{"compound": "Ba2MgTiOs6", "space_group": "Fm-3m", "method": "ML-r2SCAN", "Young's modulus [GPa]": 119}
{"compound": "CsRb4Li3GeRu3Cl24", "space_group": "P4mm", "method": "ML-r²SCAN+rVV10", "mean phonon frequency [cm-1]": 177}
{"compound": "Sr2FeCoGe2", "space_group": "R-3", "method": "ML-r2SCAN", "lowest plasma frequency [eV]": 0.79}
{"compound": "Nb5Ga4S5I6", "space_group": "C2221", "method": "ML-r²SCAN+rVV10", "vibrational free energy (298 K) [meV/atom]": -22}
{"compound": "Hf3Si2Zn", "space_group": "P4/mmm", "method": "ML-r2SCAN", "density [g/cm³]": 10.4}
{"compound": "NHS2O4F2", "space_group": "P21", "method": "ML-HSE06", "estimated least direct gap [eV]": 8.29}
{"compound": "SrHf", "space_group": "P63/mmc", "method": "ML-r2SCAN", "wavelength (dip in reflectance) [nm]": 590}
{"compound": "Pt8Sn2Sb", "space_group": "C2/m", "method": "ML-r2SCAN", "interband ε2 (2 eV)": 21.1}